# Estimates from a network trained on simulations for materials that may not exist

ML-GGA-PBEsol run on TaVCo [No. 91] finished: bulk modulus = 247 GPa
ML-r2SCAN+rVV10 run on W2NbGa [No. 225] finished: bulk modulus = 238 GPa